These calculated values have been blurred a little, so none is exact

compound & space group & case & theory & remark & transition level above valence band (0/-2) [eV] \\
\hline
HfZrO4 & Pc & Al_Zr-Ga_Hf pair, an ordered alloy & approximate HSE06 & the host may rearrange around Al_Zr–Ga_Hf(0) & 1.55 \\